Approximate values: calculated results with some random noise added.

Entry for the ZnSTe (Te content 68.75%)/InAsP (P content 87.5%) heterojunction (substrate: InP(110)): approximate HSE06 + SOC valence band offset Ev(ZnS0.3125Te0.6875) − Ev(InAs0.125P0.875) = 0.06 eV.
For the AlAsP (P content 18.75%)/AlAs heterojunction (substrate: AlAs0.8125P0.1875(001)), we find the approximate HSE06 + SOC valence band offset Ev(AlAs0.8125P0.1875) − Ev(AlAs) to be about 0.05 eV.
For the valence band offset Ev(In0.8125Al0.1875As0.0625P0.9375) − Ev(InP) of the In0.8125Al0.1875As0.0625P0.9375/InP heterojunction (substrate: InP(001)), approximate HSE06 + SOC yields 0.11 eV.
Entry for the ZnS0.25Se0.0625Te0.6875/HgCdS (Hg content 68.75%) heterojunction (substrate: InP(110)): approximate HSE06 + SOC valence band offset Ev(ZnS0.25Se0.0625Te0.6875) − Ev(Hg0.6875Cd0.3125S) = 0.55 eV.
What does approximate HSE06 + SOC give for the valence band offset Ev(InAs0.9375P0.0625) − Ev(In0.8125Al0.1875As) of InAs0.9375P0.0625/In0.8125Al0.1875As on GaAs0.25Sb0.75(110)? about -0.18 eV.
The table lists the approximate HSE06 + SOC valence band offset Ev(Al0.5Ga0.5N) − Ev(In0.125Al0.125Ga0.75N) for Al0.5Ga0.5N/In0.125Al0.125Ga0.75N on GaN(0001) (remark: this method failed a lab check: barrier for holes) as -0.4 eV.
The short answer is that the approximate dielectric-dependent hybrid + SOC valence band offset Ev(β-In0.25Ga1.75O3) − Ev(β-Al0.75In0.25GaO3) for the β-(In0.125Ga0.875)2O3/β-Al0.75In0.25GaO3 heterojunction (substrate: β-Al0.75In0.25GaO3(010)) (remark: this method failed a lab check: barrier for holes) is -0.14 eV.
The predicted valence band offset Ev(Si0.78125Ge0.21875) − Ev(Si0.96875Sn0.03125) for Si0.78125Ge0.21875/Si0.96875Sn0.03125 on Si0.75Ge0.25(001), using approximate HSE06 + SOC, is 0.2 eV.
This section concerns the ZnSTe (Te content 93.75%)/MgSe heterojunction (substrate: CdSe(001)), whose valence band offset Ev(ZnS0.0625Te0.9375) − Ev(MgSe) in approximate HSE06 + SOC is about 1.63 eV.
Going by approximate HSE06 + SOC, the valence band offset Ev(In0.5Al0.375Ga0.125As) − Ev(InP) for the In0.5Al0.375Ga0.125As/InP heterojunction (substrate: InP(110)) should be 0.13 eV.
Estimated valence band offset Ev(Hg0.4375Cd0.5625S) − Ev(ZnSe) for the HgCdS (Hg content 43.75%)/ZnSe heterojunction (substrate: GaAs(001)) (approximate HSE06 + SOC): -0.2 eV.
The approximate HSE06 + SOC functional places the valence band offset Ev(Ge) − Ev(In0.3125Al0.6875As0.5625P0.4375) for the Ge/In0.3125Al0.6875As0.5625P0.4375 heterojunction (substrate: Ge(110)) at about 1.0 eV.
Method: approximate HSE06 + SOC; property: valence band offset Ev(Si) − Ev(Si0.71875Ge0.28125); structure: Si/Si0.71875Ge0.28125 on Si(110); value: -0.31 eV.
For a system consisting of the InAsSb (Sb content 25%)/AlGaSb (Al content 68.75%) heterojunction (substrate: InAs0.6875Sb0.3125(110)) (remark: a layer has next to no gap), the approximate HSE06 + SOC valence band offset Ev(InAs0.75Sb0.25) − Ev(Al0.6875Ga0.3125Sb) is 0.12 eV.
Within the approximate HSE06 + SOC approximation, the valence band offset Ev(Al0.1875Ga0.8125As0.0625Sb0.9375) − Ev(Al0.5625Ga0.4375Sb) for the Al0.1875Ga0.8125As0.0625Sb0.9375/AlGaSb (Al content 56.25%) heterojunction (substrate: InAs(110)) takes the value 0.0 eV.
Property: valence band offset Ev(MgS0.5Se0.5) − Ev(MgS0.25Se0.75); system: the MgSSe (Se content 50%)/MgSSe (Se content 75%) heterojunction (substrate: GaAs(001)); approximate HSE06 + SOC value: about -0.37 eV.
According to approximate HSE06 + SOC, the valence band offset Ev(ZnSe) − Ev(ZnS0.4375Te0.5625) for the ZnSe/ZnSTe (Te content 56.25%) heterojunction (substrate: GaAs(001)) equals -0.66 eV.
The entry for the SiGe (Ge content 84.375%)/Si heterojunction (substrate: Si(001)) records the approximate HSE06 + SOC valence band offset Ev(Si0.15625Ge0.84375) − Ev(Si) as 0.8 eV.
